Crystal; Symmetry; Functional; Incompressibility K [GPa]
Ba4Ir2AgZn; P3m1; ML-r2SCAN+rVV10; 18
MgBa5Se6; C2/m; ML-r2SCAN+rVV10; 42